Estimates, from a fitted model

Columns: ML-estimated energy gap [eV]; ML-estimated Debye temperature θ_D [K]
Ba8ErNbSi2O8: 1.1, 252
C$_{9}$SeTb: 2.2, 434
Ag$_{6}$AsBrO$_{2}$S$_{3}$: 1.4, 173
Sr$_{0.9}$In$_{0.1}$Fe$_{2}$O$_{4}$: 2.3, 414
Fm-3m Mg$_{2}$O$_{6}$ScTa: 4.8, 570
P-42c CdCl$_{4}$In: 4.0, 159
Ca0.25Zn0.75Se: 2.8, 233
BBa$_{2}$O$_{6}$Sb: 4.0, 355